These calculated values have been blurred a little, so none is exact.

The predicted shift of the electron barrier for In substituting for Si in plane 5 (site 1, 4 Si neighbors) at the a-Ni₀.₅₀Si₀.₅₀/Si interface, sample 4, using approximate r2SCAN (VASP, relaxed, k points: 4, spin orbit: False), is about -0.2 eV.
We report the approximate HSE06 with spin–orbit coupling hole barrier from the first layer into the second for the Al₀.₉₃₇₅Ga₀.₀₆₂₅As₀.₇₅P₀.₂₅/In₀.₆₂₅Ga₀.₃₇₅P heterojunction (substrate: GaAs(110)) as -0.32 eV.
Checked the approximate r2SCAN energy relative to the main interface site (in place of Ge, in the second atomic layer of Si0.25Ge0.75) for Sn in place of Ge or Si at the interface of Ge on Si0.25Ge0.75(001) (1.59×10¹⁴ per cm²) (remark: the alloy is an ordered stand-in) and got -0.06 eV.
Approximate r2SCAN predicts the binding energy (positive if they attract) (Na_Cd(-1) + v_Te(+2) → Na_Cd–v_Te(+1)) for a complex of substitutional Na on the Cd site and a Te-site vacancy in zinc-blende cadmium(II) telluride (F4̄3m) to be 1.16 eV.
For reference, the approximate r2SCAN migration barrier (within the (0 0 1) plane) for interstitial Cl (Clᵢ) diffusion in tetragonal zirconium oxide (P4₂/nmc, 1+ charge state) (remark: r2SCAN's barrier changed by -1.27 eV from the smaller supercell to the larger, so it may not be converged in the cell's size; With this defect the whole of the smaller supercell can distort from the tetragonal structure, and fall in r2SCAN by 1.2 eV) is 1.08 eV.
If you need the valence offset (film less substrate) for a film of F4̄3m AlP(100) on P4₂/mmc PtS(101), approximate r2SCAN+rVV10 with HSE06 band edges gives about -0.99 eV.
